Approximate values from a learned model for real and hypothetical materials (not calculations)

ML-r2SCAN meta-GGA gives CoIO9V2 (space group #57) a hole mass of 7 m_e. ML-r²SCAN+rVV10 predicts that Ba4Cl10Sn (space group #166) has a hole mass of 5 m_e.